Approximate values from a learned model for materials that may not exist (not calculations):

With ML-r2SCAN+rVV10, we obtain for C14H8BrCuN5O4 (space group Cc, No. 9) a vt of 1.78 km s⁻¹.

With ML-r2SCAN, we obtain for AlNb3Ti4 (space group Im-3m, No. 229) a vt of 2.45 km s⁻¹.

With ML-r2SCAN, we obtain for HgSr6Ca (space group C2/m, No. 12) a vt of 1.49 km s⁻¹.

With ML-r2SCAN, we obtain for Pu2Si2O7 (space group C2/m, No. 12) a vt of 2.64 km s⁻¹.

Calculations on Sn2Mo3 (space group Pnma, No. 62) with ML-r2SCAN yield a vt of 2.72 km s⁻¹.

Calculations on AgAu6Si (space group P4/mmm) with ML-r2SCAN yield a vt of 1.002 km s⁻¹.

With ML-r2SCAN, we obtain for La3Au4Ag2 (space group C2/m) a vt of 1.195 km s⁻¹.

Calculations on Ga5RuRh4 (space group P4/mmm, No. 123) with ML-r2SCAN yield a vt of 2.95 km s⁻¹.